BiIn3S4 (Cc), interstitial As by ML-r2SCAN+rVV10, against HSE06's band edges => deepest defect level measured from the nearest band edge 0.35 eV
ZnBeS2 (I-42d), P on S's site by ML-r2SCAN, against HSE06's band edges => deepest defect level measured from the nearest band edge 1.4 eV